Surrogate-model predictions

D8m V5Si3(110) on top of bcc Li(111)
functional: ML-estimated r²SCAN+rVV10
work of separation: 2.41 J/m²

monoclinic TiO(001) on top of α-CdP2(110)
functional: ML-estimated r²SCAN+rVV10
remark: this method failed a lab check: work of separation
work of separation: 1.57 J/m²

α-Pt2Si(100) on top of orthorhombic MoO3(100)
functional: ML-estimated r²SCAN+rVV10
remark: this method failed a lab check: work of separation
work of separation: 0.65 J/m²

post-perovskite CaPtO3(011) on top of cubic FeSi(100)
functional: ML-estimated r²SCAN+rVV10
work of separation: 3.03 J/m²

Ni(111) on ZnO(10−10) (wurtzite structure)
functional: ML-estimated r²SCAN+rVV10
remark: this method failed a lab check: a work of adhesion's change between two substrates
work of separation: 1.97 J/m²

Al3Sc(111)/MgTiO3(0001) interface
functional: ML-estimated r²SCAN+rVV10
remark: this method failed a lab check: a work of adhesion's change between two substrates
work of separation: 0.97 J/m²

R-3m RbNdO2(10-14) on F-43m ZnS(110)
functional: ML-estimated r²SCAN+rVV10
work of separation: 0.6 J/m²

monoclinic LuNbO4(010) on top of orthorhombic MgSiN2(010)
functional: ML-estimated r²SCAN+rVV10
work of separation: 2.66 J/m²

cubic LaPt2(100) on top of hexagonal WB2(0001)
functional: ML-estimated r²SCAN+rVV10
work of separation: 3.71 J/m²

α-Ga(100) on top of cubic GaP(111)A
functional: ML-estimated r²SCAN+rVV10
remark: this method failed a lab check: work of separation
work of separation: 1.29 J/m²

tetragonal MoO2(100) on top of tetragonal PbTiO3(100)
functional: ML-estimated r²SCAN+rVV10
remark: this method failed a lab check: work of separation
work of separation: 0.86 J/m²

cubic TiW(100) [bcc (100)] on top of cubic Li2Te(110)
functional: ML-estimated r²SCAN+rVV10
remark: this method failed a lab check: work of separation
work of separation: 1.12 J/m²

Fm-3m DyH2(111) on Im-3m Nb(110)
functional: ML-estimated r²SCAN+rVV10
work of separation: 2.28 J/m²

I4/mmm Hf3Te2(001) on P-4m2 InGaAs2(001) [zincblende (100)]
functional: ML-estimated r²SCAN+rVV10
remark: this method failed a lab check: work of separation
work of separation: 0.36 J/m²

monoclinic Sr2Ru3O10(100) on top of orthorhombic BaPdS2(110)
functional: ML-estimated r²SCAN+rVV10
remark: this method failed a lab check: work of separation
work of separation: 1.25 J/m²

Os(0001)/brookite-type TiO2(001) interface
functional: ML-estimated r²SCAN+rVV10
remark: this method failed a lab check: a work of adhesion's change between two substrates
work of separation: 1.48 J/m²

trigonal SrMg2N2(0001) on top of orthorhombic HfGeTe4(010)
functional: ML-estimated r²SCAN+rVV10
work of separation: 0.32 J/m²

hexagonal Tc(10-11) on top of trigonal Ti6O(0001)
functional: ML-estimated r²SCAN+rVV10
work of separation: 5.76 J/m²

orthorhombic BaCO3(100) on top of orthorhombic GeF2(101)
functional: ML-estimated r²SCAN+rVV10
work of separation: 0.59 J/m²

Cr(110) on SrO(110) (rock salt structure)
functional: ML-estimated r²SCAN+rVV10
remark: this method failed a lab check: a work of adhesion's change between two substrates
work of separation: 1.8 J/m²

cubic TmAu(110) on top of cubic InP(110)
functional: ML-estimated r²SCAN+rVV10
remark: this method failed a lab check: work of separation
work of separation: 1.83 J/m²

I4/mmm VNi3(101) on Pm-3m TiRu(111)
functional: ML-estimated r²SCAN+rVV10
work of separation: 5.43 J/m²

R-3c InF3(01-12) on Fddd RuAl2(111)
functional: ML-estimated r²SCAN+rVV10
work of separation: 2.19 J/m²

cubic LaPb3(100) on top of hexagonal TaSi2(10-11)
functional: ML-estimated r²SCAN+rVV10
work of separation: 1.92 J/m²

Ga(010)/ThO2(111) interface
functional: ML-estimated r²SCAN+rVV10
remark: this method failed a lab check: a work of adhesion's change between two substrates
work of separation: 0.76 J/m²

hexagonal SrPd5(10-10) on top of trigonal TiTe2(0001)
functional: ML-estimated r²SCAN+rVV10
work of separation: 1.59 J/m²

I41md NbP(101) on P-3m1 Er2O2Se(0001)
functional: ML-estimated r²SCAN+rVV10
remark: this method failed a lab check: work of separation
work of separation: 1.41 J/m²

Ag(001) on Li2O(110) (antifluorite structure)
functional: ML-estimated r²SCAN+rVV10
remark: this method failed a lab check: a work of adhesion's change between two substrates
work of separation: 0.81 J/m²

fcc Cu(111) on top of cubic CsF(110)
functional: ML-estimated r²SCAN+rVV10
remark: this method failed a lab check: work of separation
work of separation: 0.43 J/m²

tetragonal NiSi3P4(100) on top of tetragonal CaMoO4(001)
functional: ML-estimated r²SCAN+rVV10
work of separation: 0.49 J/m²

cubic C(111) on top of rhombohedral RbPrSe2(0001)
functional: ML-estimated r²SCAN+rVV10
work of separation: 0.6 J/m²

Fm-3m Co2FeAl(111) on I4mm BaSrTi2O6(110) [perovskite (100)]
functional: ML-estimated r²SCAN+rVV10
remark: this method failed a lab check: work of separation
work of separation: 1.9 J/m²